Q: What does ML-r²SCAN+rVV10 give for monoclinic Th4Tl3Bi4OsPb (space group No. 13)?
A: The elastic constant (C33) is 92 GPa.

Task: estimate the ML-DFT (r2SCAN) result for Tb5La3 (space group I4/mcm).
Answer: elastic constant (C33) 51 GPa

Q: What does ML-r²SCAN+rVV10 give for C16H14BiIN2Mg3 (space group P-1)?
A: The elastic constant (C33) is 27 GPa.

Q: What does ML-DFT (r2SCAN) give for hexagonal WAl3Zr2 (space group No. 189)?
A: The elastic constant (C33) is 234 GPa.

Task: estimate the ML-DFT (r2SCAN) result for tetragonal MnCoNi2 (space group No. 139).
Answer: elastic constant (C33) 252 GPa

Q: What does ML-DFT (r2SCAN) give for triclinic CaSnOS (space group No. 2)?
A: The elastic constant (C33) is 57 GPa.

Q: What does ML-DFT (r2SCAN) give for Gd3Si3Bi2O (space group Ibam)?
A: The elastic constant (C33) is 116 GPa.

Q: What does ML-r²SCAN+rVV10 give for ScRhCrTe3 (space group P-4)?
A: The elastic constant (C33) is 83 GPa.

Task: estimate the ML-DFT (r2SCAN) result for CuZrTeO6 (space group C2/c).
Answer: elastic constant (C33) 92 GPa

Q: What does ML-r²SCAN+rVV10 give for tetragonal ordered CaTe0.8Se0.2 (space group No. 139)?
A: The elastic constant (C33) is 103 GPa.

Task: estimate the ML-DFT (r2SCAN) result for orthorhombic UReAs4 (space group No. 65).
Answer: elastic constant (C33) 238 GPa

Task: estimate the ML-DFT (r2SCAN) result for Li2Mg3In3Cu3Ag (space group P2/m).
Answer: elastic constant (C33) 110 GPa

Task: estimate the ML-DFT (r2SCAN) result for tetragonal LaYNi6 (space group No. 123).
Answer: elastic constant (C33) 181 GPa

Task: estimate the ML-DFT (r2SCAN) result for monoclinic Hg2ZnF8 (space group No. 14).
Answer: elastic constant (C33) 64 GPa

Q: What does ML-r²SCAN+rVV10 give for tetragonal ordered YAgTe1.5S0.5 (space group No. 111)?
A: The elastic constant (C33) is 78 GPa.

Task: estimate the ML-r²SCAN+rVV10 and r²SCAN result for tetragonal Li6Te2S (space group No. 139).
Answer: elastic constant (C33) 59 GPa

Q: What does ML-r²SCAN+U give for CaDy2NiO5 (space group Immm)?
A: The elastic constant (C33) is 266 GPa.

Q: What does ML-r²SCAN and HSE06 give for CuCoS2 (space group I-42d)?
A: The elastic constant (C33) is 119 GPa.

Task: estimate the ML-DFT (r2SCAN) result for orthorhombic TbRhH3 (space group No. 63).
Answer: elastic constant (C33) 218 GPa

Q: What does ML-DFT (r2SCAN) give for tetragonal Al8Sc3Ag (space group No. 123)?
A: The elastic constant (C33) is 153 GPa.

Task: estimate the ML-DFT (r2SCAN) result for trigonal Ga4Fe5Cu5SiBi (space group No. 164).
Answer: elastic constant (C33) 169 GPa

Q: What does ML-DFT (r2SCAN) give for hexagonal Yb21Hf7Au12 (space group No. 186)?
A: The elastic constant (C33) is 95 GPa.

Q: What does ML-DFT (r2SCAN) give for Cu2ZnSiSe2S2 (space group Fmm2)?
A: The elastic constant (C33) is 110 GPa.

Task: estimate the ML-DFT (r2SCAN) result for AgCuZnSiTe4 (space group Pc).
Answer: elastic constant (C33) 82 GPa